Properties predicted by machine learning (not simulated directly).

- Hf5VAl3N3 (C2/m, monoclinic): ML-r2SCAN meta-GGA formation energy -1.13 eV atom⁻¹
- Nb18Mo2O51 (C2/m): ML-r2SCAN meta-GGA formation energy -2.80 eV atom⁻¹
- Ca3H3Sb2 (Pnma, orthorhombic), pair of H_Sb and Sb_H antisite defects, charge: 0: ML-r2SCAN meta-GGA formation energy of a close antisite pair 2.06 eV
- Zr3Li (Pm-3n, cubic): ML-r2SCAN meta-GGA electron-phonon resistivity at 300 K 63 uOhm cm
- TlGeCl3 (Pna21): ML-HSE06 hybrid DFT estimated electronic band gap 3.56 eV
- tetragonal Sn(101) on top of layered LiNbO2(0001): ML-r2SCAN+rVV10 (remark: this method failed a lab check) ideal work of separation (W_sep) 0.77 J/m2
- lithium niobate-type LiTaO3(10−10) covered by TiAl(101): ML-r2SCAN+rVV10 with HSE06 band edges n-type Schottky barrier 0.77 eV
- C4H12N2Pt2Zn (C2/c, monoclinic): ML-r2SCAN+rVV10 m_h* 1.91 m_e